Neural-network predictions for real and hypothetical materials

Formula	Theory	Remark	ρ [g/cc]
amorphous Al93Ni7 oxide	ML-r²SCAN+rVV10	a learned potential made the glass	3.3